# Output of a DFT surrogate for real and hypothetical materials (not simulated directly)

Calculations on Tm5Sc5Se14 (space group Pna21) with ML-r2SCAN+rVV10 yield a plasma energy ħω_p of 1.44 eV.

With ML-DFT-r2SCAN, we obtain for NbCoIrZn (space group I$\bar{4}$m2, no. 119) a plasma energy ħω_p of 4.01 eV.

Calculations on MgIn$_{2}$Ga (space group Cmc2$_{1}$, no. 36) with ML-DFT-r2SCAN yield a plasma energy ħω_p of 7.13 eV.

Calculations on AgGa$_{3}$Al$_{3}$ (space group P$\bar{1}$, no. 2) with ML-DFT-r2SCAN yield a plasma energy ħω_p of 8.28 eV.

With ML-DFT-r2SCAN, we obtain for CaMn15Cu4 (space group P4/mmm) a plasma energy ħω_p of 2.75 eV.

Calculations on Ti$_{5}$AgZn$_{6}$ (space group Immm, no. 71) with ML-DFT-r2SCAN yield a plasma energy ħω_p of 2.68 eV.

Calculations on CuPtGa (space group Pnma, no. 62) with ML-DFT-r2SCAN yield a plasma energy ħω_p of 6.08 eV.

With ML-DFT-r2SCAN, we obtain for BaSr$_{5}$ (space group C2/m, no. 12) a plasma energy ħω_p of 2.03 eV.

With ML-DFT-r2SCAN, we obtain for LaRuGe$_{3}$ (space group I4mm, no. 107) a plasma energy ħω_p of 3.87 eV.

Calculations on Ti4GaB7Se8 (space group I-42m) with ML-DFT-r2SCAN yield a plasma energy ħω_p of 1.90 eV.

Calculations on Mg3In2Ni (space group P21/m) with ML-DFT-r2SCAN yield a plasma energy ħω_p of 5.27 eV.

Calculations on Y6GeAs2Rh6 (space group P-42m) with ML-DFT-r2SCAN yield a plasma energy ħω_p of 2.79 eV.